# Learned estimates of DFT results for real and hypothetical materials (not simulated directly)

With ML-r2SCAN with HSE06 band edges, we obtain for a LaGa₂/c-BN(001) stack (remark: this method failed a lab check) a Φ_Bn of 3.3 eV.
Calculations on an AuGa₂/diamond(001) stack with ML-r2SCAN with HSE06 band edges (remark: this method failed a lab check) yield a Φ_Bn of 4.6 eV.
With ML-r2SCAN with HSE06 band edges, we obtain for a Ti₃Au/4H-SiC(0001) stack (remark: this method failed a lab check) a Φ_Bn of 1.0 eV.
Calculations on a TiB₂/AlN(0001) stack with ML-r2SCAN with HSE06 band edges (remark: this method failed a lab check) yield a Φ_Bn of 3.3 eV.
With ML-r2SCAN with HSE06 band edges, we obtain for a PdCoO₂/Si(001) stack, with Ca segregation (remark: this method failed a lab check) a Φ_Bn of 0.3 eV.
Calculations on a NiGa/In₂AsP(001) stack with ML-r2SCAN with HSE06 band edges (remark: this method failed a lab check) yield a Φ_Bn of 0.0 eV.
Calculations on a LuSi/GaSb(001) stack with ML-r2SCAN with HSE06 band edges (remark: this method failed a lab check) yield a Φ_Bn of 0.2 eV.
Calculations on a BaSi₆/Si(110) stack with ML-r2SCAN with HSE06 band edges (remark: this method failed a lab check) yield a Φ_Bn of 0.7 eV.
Calculations on YRh2 on AlP(001) with ML-r2SCAN with HSE06 band edges (remark: this method failed a lab check) yield a Φ_Bn of 0.5 eV.
Calculations on Ni2P on α-Ga2O3(11-20) with ML-r2SCAN with HSE06 band edges (remark: this method failed a lab check) yield a Φ_Bn of 0.8 eV.
With ML-r2SCAN with HSE06 band edges, we obtain for a ZrW₂/CdZnTe₂(001) stack (remark: this method failed a lab check) a Φ_Bn of 0.7 eV.
With ML-r2SCAN with HSE06 band edges, we obtain for HfSi on α-Ga2O3(0001) (remark: this method failed a lab check) a Φ_Bn of 0.1 eV.
Calculations on a Nb₅Si₃/GaN(0001) stack with ML-r2SCAN with HSE06 band edges (remark: this method failed a lab check) yield a Φ_Bn of 1.0 eV.
Calculations on a Mo₃Ga/N-terminated diamond(110) stack with ML-r2SCAN with HSE06 band edges (remark: this method failed a lab check) yield a Φ_Bn of 2.7 eV.
With ML-r2SCAN with HSE06 band edges, we obtain for MgAg on 4H-SiC(0001) (remark: this method failed a lab check) a Φ_Bn of 1.4 eV.
With ML-r2SCAN with HSE06 band edges, we obtain for LaRu2 on 6H-SiC(0001) (remark: this method failed a lab check) a Φ_Bn of 0.9 eV.
With ML-r2SCAN with HSE06 band edges, we obtain for a TaCr₂/Ge(110) stack (remark: this method failed a lab check) a Φ_Bn of 0.5 eV.
With ML-r2SCAN with HSE06 band edges, we obtain for Zr2Pd on SiGe(110) (remark: this method failed a lab check) a Φ_Bn of 0.6 eV.
Calculations on a Cu₂Sb/4H-SiC(0001) stack with ML-r2SCAN with HSE06 band edges (remark: this method failed a lab check) yield a Φ_Bn of 1.3 eV.
Calculations on a ZrB₂/AlN(101̄0) stack with ML-r2SCAN with HSE06 band edges (remark: this method failed a lab check) yield a Φ_Bn of 2.6 eV.
With ML-r2SCAN with HSE06 band edges, we obtain for ScPd3 on Si(111) (remark: this method failed a lab check) a Φ_Bn of 0.6 eV.
With ML-r2SCAN with HSE06 band edges, we obtain for YSb on Si(111), with segregated C (remark: this method failed a lab check) a Φ_Bn of 0.4 eV.
Calculations on Ti3Sb on SiGe(110) with ML-r2SCAN with HSE06 band edges (remark: this method failed a lab check) yield a Φ_Bn of 0.5 eV.
Calculations on a TiPt₈/AlN(101̄0) stack with ML-r2SCAN with HSE06 band edges (remark: this method failed a lab check) yield a Φ_Bn of 3.1 eV.